Estimates, from a fitted model

# ML-estimated band gap [eV]; ML-estimated thermal conductivity [W/(cm K)]; ML-estimated bulk modulus K [GPa]
KNb0.8Sb0.2O3 = 3.47, 0.0170, 90
aluminum gallium antimonide (Al₀.₇₃Ga₀.₂₇Sb) = 1.32, 0.160, 56
barium strontium oxide (Ba₀.₁Sr₀.₉O) = 5.28, 0.0339, 90
Yb0.8Y0.2Sb2S4 = 1.05, 0.0090, 41.0
indium thallium silver selenide (In₂TlAgSe₄) = 1.30, 0.00454, 34.4
magnesium vanadium telluride (MgVTe₂) = 1.13, 0.0258, 48.7
La₀.₄Y₁.₆Se₃O₁₂ = 5.16, 0.0223, 53
CuIn0.95Sn0.05O2 = 2.47, 0.063, 148
Cs6Zn5Se6O20 = 4.84, 0.0099, 27.4
neodymium silver sulfide (NdAgS₂) = 2.15, 0.0101, 66
Sn₀.₅₇Ge₀.₄₃Se = 0.96, 0.0085, 37.3
copper gold silver selenide (CuAu₀.₉₄Ag₀.₀₆Se₄) = 0.55, 0.0152, 42.6
Cu₁₂.₆₁Ag₀.₃₉Ge₃MoS₁₆ = 1.59, 0.0187, 76
MnS₁.₉Se₀.₁ = 1.89, 0.0302, 63
BaTe₂Au₂ = 1.30, 0.0197, 37.7
CsTb₉(Hg₂S₉)₂ = 2.03, 0.0113, 63
La₄Si(SeO)₄ = 2.13, 0.0172, 82
OS₆Se₂Sr₂Zn = 2.55, 0.0089, 35.7
TlGaP₂S₆ = 2.79, 0.0105, 21.0
Ba₂C(NCl)₂ = 4.77, 0.0189, 41.0
ZnSe9 = 1.79, 0.0091, 16.7
ZnAg₂SiTe₄ = 1.60, 0.0069, 43.1
Cs2LaAgBr6 = 4.15, 0.00326, 19.5
CuBiSI₂ [No. 63] = 0.95, 0.0056, 29.0
MgNiAs₂S₆ = 1.43, 0.0247, 30.7
SrCd₂As₁.₉₂Au₀.₀₈ = 0.71, 0.0220, 54
titanium nickel oxide (Ti₀.₉Ni₀.₁O₂) = 2.93, 0.0428, 197
cadmium zinc antimonide (Cd₀.₉Zn₀.₁Sb) = 0.50, 0.0142, 46.9
Ga₄GeSe₇ = 2.48, 0.0125, 37.0
Ca₂CdSeO₆ = 3.90, 0.0217, 118
Ba0.9Sr0.1PbGa4O8 = 3.89, 0.0199, 82
Sm₃Ti₃SbS₉ = 0.47, 0.0068, 74